ML estimates for materials that may not exist:

Within ML-GGA-PBEsol, Mg4P2Ir6Pt3 (Cmcm, orthorhombic) is found to have a B_0 of 207 GPa.

Within ML-r2SCAN meta-GGA, Ir2Ag5 intermetallic (I4/mmm, tetragonal) is found to have a B_0 of 144 GPa.